Assume the ML-estimated band gap of Zn₀.₈₂Mg₀.₁₈O is 3.5 electron volts.

Assume the ML-estimated band gap of ScP₀.₂₅N₀.₇₅ is 2.5 electron volts.

Assume the ML-estimated band gap of Cd₂O₅S is 4.4 electron volts.

Assume the ML-estimated band gap of GdRb₉Te₆ is 2.6 electron volts.

Assume the ML-estimated band gap of BiFPbSe₂ is 0.69 electron volts.

Assume the ML-estimated band gap of SrO₀.₇₅Te₀.₂₅ is 3.6 electron volts.

Assume the ML-estimated band gap of Ag₆Nb₂S₁₀Zr is 2.1 electron volts.

Assume the ML-estimated band gap of N₀.₀₅Ge₀.₉₅ is 0.29 electron volts.